Rough figures, taken from calculations and perturbed at random

monoclinic ZrO₂ (P2₁/c, monoclinic), nearest-neighbor F(O)–Hf(Zr) pair by approximate hybrid DFT (HSE06) => complex binding energy ((F(O)-Hf(Zr))⁺ formed from F(O)⁺ + Hf(Zr)⁰, positive = bound) 0.1 eV
GaN, nearest-neighbor Cd(Ga)–S(N) pair by approximate hybrid DFT (HSE06) => complex binding energy ((Cd(Ga)-S(N))⁺ formed from Cd(Ga)⁰ + S(N)⁺, positive = bound) -0.49 eV